Surrogate-model predictions

{"compound": "m-HfO2", "system": "Ta_Hf-Co_i complex", "method": "ML-HSE06", "remark": "shallow levels aren't counted", "thermodynamic 0/-1 level above the valence band [eV]": 5}
{"compound": "4H-SiC", "system": "one Mo atom in place of a host Si atom adjacent to substitutional Zn on the C site", "method": "ML-predicted HSE06", "complex binding energy, Mo_Si(0) + Zn_C(-1) → Mo_Si–Zn_C(-1) [eV]": 1.95}
{"compound": "zinc-blende GaAs", "system": "Cd on the Ga site next to Ga in place of one As atom", "method": "ML-HSE06", "complex binding energy for total charge -1 [eV]": 0.56}
{"compound": "α-Al2O3", "system": "complex of Ca substituting for Al and an I_O substitution", "method": "estimated HSE06", "binding energy (positive if they attract) (Ca_Al(+1) + I_O(+3) → Ca_Al–I_O(+4)) [eV]": 1.98}
{"compound": "α-quartz SiO2", "system": "B-on-Si substitution and substitutional Ag on the Si site side by side", "method": "ML-predicted HSE06", "remark": "shallow levels aren't counted", "+1/0 transition level relative to the CBM (downward) [eV]": 7.31}
{"compound": "In2O3", "system": "Co(i) in the +1 charge state, bixbyite", "method": "ML-estimated r2SCAN", "kinetic barrier to long-range diffusion [eV]": 0.85}
{"compound": "h-BN", "system": "interstitial Fe in the first coordination shell of P at a site normally held by N", "method": "surrogate HSE06", "remark": "shallow levels aren't counted", "energy of the +2/+1 transition above the valence band top [eV]": 1.15}
{"compound": "wurtzite GaN", "system": "complex of a Ba_Ga substitution and substitutional oxygen on the nitrogen sublattice", "method": "ML-estimated HSE06", "remark": "shallow levels aren't counted", "location of ε(+1/0) above the valence band edge [eV]": 0.57}
{"compound": "zircon, ZrSiO4", "system": "In on Si's site next to Na on Si's site", "method": "estimated HSE06", "remark": "shallow levels aren't counted", "ε(+1/0) − E_V [eV]": 0.7}
{"compound": "Hf0.5Zr0.5O2 in hafnia's polar orthorhombic form, with Hf and Zr in alternate (001) planes", "system": "vacancy of O next to interstitial Mn", "method": "ML-HSE06", "fixed-charge binding energy (q = +7) [eV]": -0.6}
{"compound": "monoclinic ZrO2", "system": "nearest-neighbour pair of As on the O sublattice and a single N atom replacing O", "method": "estimated HSE06", "pair binding energy (As_O(+5) + N_O(+1) → As_O–N_O(+6)) [eV]": 2.05}
{"compound": "MgO", "space_group": "Fm-3m", "system": "Sc_Mg-Mn_i complex", "method": "surrogate HSE06", "remark": "shallow levels aren't counted", "thermodynamic +5/+4 level above the valence band [eV]": 0.45}
{"compound": "monoclinic Ga2O3", "system": "complex of one Mo atom in place of a host Ga atom and one Te atom in place of a host O atom at nearest-neighbour separation", "method": "ML-predicted HSE06", "complex binding energy, Mo_Ga(0) + Te_O(0) → Mo_Ga–Te_O(0) [eV]": 0.3}
{"compound": "hafnon, HfSiO4", "system": "germanium atom occupying a hafnium site paired with a nickel interstitial", "method": "surrogate HSE06", "remark": "shallow levels aren't counted", "transition level above valence band (0/-2) [eV]": 4.92}
{"compound": "zinc-blende CdTe", "system": "mobile interstitial Hf, q = 0", "method": "ML-predicted HSE06", "migration barrier [eV]": 1.09}
{"compound": "BeO", "space_group": "P63mc", "system": "Ti atom at an interstitial site in the +4 charge state, wurtzite", "method": "surrogate r2SCAN", "rate-limiting migration barrier [eV]": 2.42}